Estimates for ideal, clean interfaces

When I4/mcm Co2B(110) on P4/mmm BaNb7O9(001) is calculated with surrogate r2SCAN+rVV10, the work of separation (WoS) is 1.91 J/m^2.
We ran surrogate r2SCAN+rVV10 on a film of Lu(10-10) [P63/mmc] on TbN(100) [Fm-3m] (remark: this method failed a lab check: work of separation) and found that its work of separation (WoS) is 2.5 J/m^2.
When Pca21 HfO2(110) on Fm-3m TbN(100) is calculated with surrogate r2SCAN+rVV10, the work of separation (WoS) is 2.01 J/m^2.
We ran surrogate r2SCAN+rVV10 on a film of NdGa2(10-11) [P6/mmm] on V3B4(112) [Immm] and found that its work of separation (WoS) is 2.75 J/m^2.
When Pnma TiSi(001) on Pm-3m AuZn(110) is calculated with surrogate r2SCAN+rVV10, the work of separation (WoS) is 2.48 J/m^2.
We ran surrogate r2SCAN+rVV10 on Al(001) on TiSi2(111) (C49 structure) (remark: this method has passed no lab check, and failed one on pairs that react) and found that its interfacial cleavage energy is 1.9 J/m^2.
We ran surrogate r2SCAN+rVV10 on Ti5Si3(10−10) with an Ag(001) overlayer (remark: this method has passed no lab check, and failed one on pairs that react) and found that its interfacial cleavage energy is 2.46 J/m^2.
We ran surrogate r2SCAN+rVV10 on Fm-3m VH2(110) on P63/mmc MoSe2(0001) (remark: this method failed a lab check: work of separation) and found that its work of separation (WoS) is 1.06 J/m^2.
We ran surrogate r2SCAN+rVV10 on a film of Ir(111) [Fm-3m] on Hf2Ge(112) [I4/mcm] and found that its work of separation (WoS) is 4.77 J/m^2.
We ran surrogate r2SCAN+rVV10 on a film of ZnIn2Se4(100) [I-4] on CuScO2(11-20) [P63/mmc] and found that its work of separation (WoS) is 0.6 J/m^2.
When Sn-terminated Zr2SnC(0001) with an Ir(001) overlayer is calculated with surrogate r2SCAN+rVV10 (remark: this method has passed no lab check, and failed one on pairs that react), the interfacial cleavage energy is 4.34 J/m^2.
When a film of LuS(100) [Fm-3m] on CoGe2(201) [Cmce] is calculated with surrogate r2SCAN+rVV10, the work of separation (WoS) is 2.03 J/m^2.
We ran surrogate r2SCAN+rVV10 on a film of PtGe(001) [Pnma] on SrMg2Sb2(0001) [P-3m1] (remark: this method failed a lab check: work of separation) and found that its work of separation (WoS) is 1.18 J/m^2.
We ran surrogate r2SCAN+rVV10 on a film of HfW2(111) [Fd-3m] on Pt(110) [Fm-3m] and found that its work of separation (WoS) is 6.28 J/m^2.
We ran surrogate r2SCAN+rVV10 on Fd-3m SrPd2(111) on P-3m1 Ba5Nb4O15(0001) (remark: this method failed a lab check: work of separation) and found that its work of separation (WoS) is 1.69 J/m^2.
When Pm-3m TlCl(110) on R-3m KSmS2(10-14) is calculated with surrogate r2SCAN+rVV10, the work of separation (WoS) is 0.49 J/m^2.
When a film of Rh(111) [Fm-3m] on GdAlO3(110) [Pnma] is calculated with surrogate r2SCAN+rVV10 (remark: this method failed a lab check: work of separation), the work of separation (WoS) is 1.5 J/m^2.
We ran surrogate r2SCAN+rVV10 on a film of Pt(111) [Fm-3m] on ZnSnF6(01-12) [R-3] (remark: this method failed a lab check: work of separation) and found that its work of separation (WoS) is 0.51 J/m^2.
We ran surrogate r2SCAN+rVV10 on Pnma Cs2S(001) on R-3m KHoS2(10-14) and found that its work of separation (WoS) is 0.43 J/m^2.
When P63/mmc Cd(0001) on P4/mmm TiAlN2(001) [rock salt (100)] is calculated with surrogate r2SCAN+rVV10, the work of separation (WoS) is 1.21 J/m^2.
We ran surrogate r2SCAN+rVV10 on a film of Ti5Si3(0001) [P63/mcm] on PdCoO2(0001) [R-3m] and found that its work of separation (WoS) is 5.68 J/m^2.
We ran surrogate r2SCAN+rVV10 on a film of Nb5N6(10-10) [P63/mcm] on Nb2Se3(10-1) [P21/m] and found that its work of separation (WoS) is 1.63 J/m^2.
When P-62m Pd2Si(0001) on P6/mmm NdGa2(0001) is calculated with surrogate r2SCAN+rVV10, the work of separation (WoS) is 2.9 J/m^2.
We ran surrogate r2SCAN+rVV10 on P42/mnm IrO2(110) on Pnma SrIn2O4(001) (remark: this method failed a lab check: work of separation) and found that its work of separation (WoS) is 1.34 J/m^2.
When a film of CaGeN2(001) [I-42d] on BiO2(100) [C2/c] is calculated with surrogate r2SCAN+rVV10, the work of separation (WoS) is 2.05 J/m^2.
We ran surrogate r2SCAN+rVV10 on a film of RuGe(100) [P213] on HfGeO4(001) [I41/a] and found that its work of separation (WoS) is 1.23 J/m^2.
We ran surrogate r2SCAN+rVV10 on a film of LaMg3(110) [Fm-3m] on InSe(0001) [R3m] (remark: this method failed a lab check: work of separation) and found that its work of separation (WoS) is 0.99 J/m^2.
When a film of MoO2(101) [P42/mnm] on BaNiO3(10-10) [P63/mmc] is calculated with surrogate r2SCAN+rVV10 (remark: this method failed a lab check: work of separation), the work of separation (WoS) is 1.27 J/m^2.
When a film of Ag2F(10-10) [P-3m1] on In(110) [I4/mmm] is calculated with surrogate r2SCAN+rVV10, the work of separation (WoS) is 1.5 J/m^2.
When a film of AlB2(0001) [P6/mmm] on TiO2(101) [I41/amd] is calculated with surrogate r2SCAN+rVV10 (remark: this method failed a lab check: work of separation), the work of separation (WoS) is 1.06 J/m^2.
We ran surrogate r2SCAN+rVV10 on Mo-terminated MoB2(0001) with an Ag(001) overlayer (remark: this method has passed no lab check, and failed one on pairs that react) and found that its interfacial cleavage energy is 2.94 J/m^2.
When a film of K2O(111) [Fm-3m] on TiO2(100) [P42/mnm] is calculated with surrogate r2SCAN+rVV10, the work of separation (WoS) is 0.54 J/m^2.